# Values estimated by a neural network

hexagonal ZnMoN$_2$ (space group #194), (10$\bar{1}$2) surface / ML-r2SCAN / E$_{vac}$ − E$_{VBM}$ 4.4 eV
tetragonal YCu$_3$As$_4$ (space group #139) / ML-r2SCAN+rVV10 / bulk elastic modulus 103 GPa
amorphous Al73Sr15Hf12 oxide / ML-r2SCAN+rVV10 (remark: a learned potential made the glass) / Young's modulus (Y) 122 GPa
Li5Sm2In3Si4As6 (space group Pmn21) / ML-r2SCANh (remark: without LO-TO splitting) / highest phonon wavenumber at q = 0 (without LO–TO splitting) 475 cm-1
orthorhombic Pt$_2$RuGa (space group #71) / ML-r2SCAN / predicted VBM–CBM gap 0.0 eV
tetragonal Y$_3$O$_2$N (space group #115) / ML-r2SCAN / plasma frequency 5.1 eV
orthorhombic Ra$_4$Sr$_2$Mg$_3$O$_9$ (space group #63) / ML-r2SCAN / ε(0) 19
AuGa$_2$ in contact with germanium(001) / ML-r2SCAN with HSE06 band edges (remark: this method failed a lab check) / n-type SBH 0.7 eV
Mg6Ti5Cu2Pd28W3 (space group P4/mmm) / ML-r2SCAN / plasma frequency 2.7 eV
Sr3ZrSn12O16 (space group P1) / ML-r2SCAN / ε(0) 16
germanium-arsenic-selenium-sulfur glass (12 at.% Ge, 4 at.% As, 11 at.% Se and 73 at.% S) / an ML model of a learned potential / mass density (ρ) 2.5 g/cc
trigonal ScAl$_3$Bi$_3$SeS$_2$ (space group #164) / ML-r2SCAN+rVV10 / ΔE$_f$ -0.8 eV atom⁻¹